Machine-learning estimates, not calculations

{"compound": "Pm-3m NdZn(110) on F-43m ZnS(110)", "method": "ML-predicted r2SCAN+rVV10", "remark": "this method failed a lab check: work of separation", "work per unit area to separate the interface into two free surfaces [J m-2]": 1.9}
{"compound": "BaSiF6 (10-10) on Tl2PtCl6 (100)", "method": "ML-predicted r2SCAN+rVV10", "work per unit area to separate the interface into two free surfaces [J m-2]": 0.4}
{"compound": "Pt2B (0001) on BaAg2 (011)", "method": "ML-predicted r2SCAN+rVV10", "work per unit area to separate the interface into two free surfaces [J m-2]": 2.3}
{"compound": "A15 W (100) on TiW (100) [bcc (100)]", "method": "ML-predicted r2SCAN+rVV10", "work per unit area to separate the interface into two free surfaces [J m-2]": 5.2}
{"compound": "NbAs2 (20-1) on TiN (100)", "method": "ML-predicted r2SCAN+rVV10", "work per unit area to separate the interface into two free surfaces [J m-2]": 1.4}
{"compound": "Hf3Ge2 (111) on CaZn2P2 (10-11)", "method": "ML-predicted r2SCAN+rVV10", "remark": "this method failed a lab check: work of separation", "work per unit area to separate the interface into two free surfaces [J m-2]": 1.8}
{"compound": "P42/mnm MnO2(100) on R-3m B(11-20)", "method": "ML-predicted r2SCAN+rVV10", "work per unit area to separate the interface into two free surfaces [J m-2]": 3.2}
{"compound": "Pmc21 AlGaN2(010) [wurtzite (10-10)] on Fm-3m K2SnCl6(100)", "method": "ML-predicted r2SCAN+rVV10", "work per unit area to separate the interface into two free surfaces [J m-2]": 0.4}